# Predictions of a model fitted to DFT (not simulated directly)

[ML-DFT-r2SCAN] ScIr₂Zn in #225: plasma frequency = 6.27 eV
[ML-r2SCAN, from the Fermi surface] KNb₂PS₂ in #194: mean plasma frequency = 2.37 eV
[ML-DFT-r2SCAN] Y₃MgCu₄ in #229: plasma frequency = 4.55 eV
[ML-DFT-r2SCAN] In₃Se in #82: plasma frequency = 2.99 eV